Properties predicted by machine learning for possibly hypothetical materials (not first-principles results).

| Crystal | Symmetry | Theory | Remark | Result |
|---|---|---|---|---|
| In0.5625Al0.0625Ga0.375As/InP0.5625Sb0.4375 on GaSb(001) | - | ML-HSE06 with spin–orbit coupling | this method failed a lab check | hole barrier from the first layer into the second -0.10 eV |
| Rb2CoNp3O12 | R-3m | ML-DFT-r2SCAN | - | electron effective mass 6.8 electron masses |